These calculated values have been blurred a little, so none is exact.

We report the approximate HSE06 E(solute at interface) − E(solute in bulk In₀.₅Ga₀.₅P) for Se substituting for As or P at the In₀.₅Ga₀.₅P/GaAs(001) interface (1.56 × 10¹⁴ atoms per square centimeter) as about 0.00 eV.
For Sr on Hf's site next to W on Hf's site in HfZrO4 (Pc, an ordered alloy) (remark: the host may rearrange around Sr_Hf–W_Hf(+2)), approximate HSE06 gives the trap depth E_c − E_t (0/2+) as about 4.9 eV.
Within the approximate r2SCAN approximation, the E(solute at interface) − E(solute in bulk Si₀.₇₅Ge₀.₂₅) for interstitial Br at the Si/Si₀.₇₅Ge₀.₂₅(001) interface (0.83 × 10¹⁴ atoms per square centimeter) (remark: the alloy is an ordered stand-in) takes the value -0.05 eV.
If approximate HSE06 is used for Al substituting for Ti paired with interstitial H (Al(Ti)–Hᵢ) in anatase O₂Ti, the resulting E_bind for neutral defects (energy cost of separating the pair) is about 2.47 eV.
The approximate r2SCAN number for the binding energy of the solute-vacancy pair (positive when bound) of vacancy-mediated Ag diffusion on the Ir sublattice in Ir is 0.17 eV.
For the shift in the Schottky barrier for electrons for the P dopant occupying Si site 2 in plane 2 of an amorphous Ti₀.₅₀Si₀.₅₀ contact to Si (1 Ti and 4 Si nearest neighbors, sample 26), the approximate r²SCAN (VASP, unrelaxed) value is -0.26 eV.
According to approximate HSE06, the E_bind for neutral defects (energy cost of separating the pair) for Nb substituting for W paired with a W-site vacancy (Nb(W)–V(W)) in 2H-Se₂W equals 0.4 eV.
For reference, the approximate r2SCAN E(d = 4.77 Å) − E(nearest pair) for q = +1 (lowest found) for F on O's site next to Ti on Hf's site in HfZrO4 (Pc, an ordered alloy) is about 0.13 eV.
The approximate r2SCAN result for the energy change on moving the impurity from the main interface site to a substitutional site in the germanium interior of substitutional Mg on Ge or Si sites at the Si₀.₅Ge₀.₅/Ge(001) interface (1.55 × 10¹⁴ atoms per square centimeter) (remark: the alloy is an ordered stand-in) is about -0.1 eV.
Applied to F on C's site next to Ga on Si's site in 4H-SiC (P63mc), approximate HSE06 gives the metastable trap depth E_c − E_t (+/2+) as about 1.1 eV.
For the barrier to migration along the (0 0 1) plane of P migration by the interstitial mechanism in La2O3 (P-3m1, hexagonal, charge -1), approximate r2SCAN yields about 1.0 eV.
The approximate r²SCAN+rVV10 with HSE06 band edges result for the electron barrier from GeI₂ into SnSe₂ of SnSe2 on GeI2 is about -1.28 eV.
What does approximate r2SCAN give for the diffusivity activation energy E_A of vacancy-mediated Zn diffusion on the Nb sublattice in Nb? about 3.1 eV.
Checked the approximate r²SCAN+rVV10 with HSE06 band edges electron barrier from GeS into CdTe for a cubic CdTe(110)/orthorhombic GeS(001) stack and got about -0.61 eV.
